RaCO3 (R-3c) by ML-r2SCAN+U -> estimated smallest direct band-gap energy Eg,dir 4.96 eV
MgTa3V2Pd4 (I4/mmm) by ML-DFT-r2SCAN -> universal elastic anisotropy (AU) 1.06
radium niobium oxide (RaNb2O6) (P-3m1) by ML-r2SCAN shifted to the HSE06 gap -> lowest photon energy with direct absorption coefficient α_dir ≥ 10 μm⁻¹ 4.98 eV
nickel pyroarsenate (C2/m) by ML-r2SCAN shifted to the HSE06 gap -> lowest photon energy with direct absorption coefficient α_dir ≥ 10 μm⁻¹ 5.59 eV
cerium tantalum molybdenum oxide (Ce2TaMoO6) (Fm-3m) by ML-DFT-r2SCAN -> atomisation energy per atom 6.92 eV per atom
Y-Cr-In-Ru compound Y4Cr5In16Ru15 (P1) by ML-DFT-r2SCAN -> imaginary part of the interband dielectric function at 0.75 eV 39.7
FeSb5 (P4/mmm) by ML-DFT-r2SCAN -> imaginary part of the interband dielectric function at 0.5 eV 88
chromium rhodium phosphide (CrRhP) (P-62m) by ML-DFT-r2SCAN -> largest gap in the phonon spectrum 31 cm^-1